Estimates, from a fitted model

Columns: ML-estimated Debye temperature [kelvins]; ML-estimated bulk modulus K [GPa]
SiHg₄ = 89.2, 38
CoMoSb = 330, 160
AlBMo₀.₇Mn₀.₃ = 657, 210
Ni₀.₁Pt₀.₉ = 255, 280
BOBr [P4/nmm, No. 129] = 205, 12
TbAlIn = 270, 68
Pd₅Al₂La = 314, 130
Ba₀.₈₅Ir₃.₂Ge₀.₈As₁₂ = 323, 130
Co5HoSn2 = 328, 140
Fe₂LaB₂ = 444, 120
KYbSb = 167, 26
YbRh2Ge2 = 273, 140
PrCo₁.₅₈Rh₀.₂As₂ = 302, 80
Cu₅Al₂Tm = 352, 110
W₂V₂Ba₂O₁₁ = 331, 80
Nb₂PdLa = 215, 110
Li₂La₃ = 161, 24
Tl₆ZnW₂O₁₀ = 159, 34
ZrTa0.2As1.2Se0.5 = 325, 110
Cr₀.₈₈Fe₀.₁₂ = 574, 190
Li5Nb3Sb2O15 = 533, 110
Te₂Pd₀.₈Au₀.₂ = 205, 63
NiSmSi = 290, 110
Ga₂Co₂Nd = 315, 90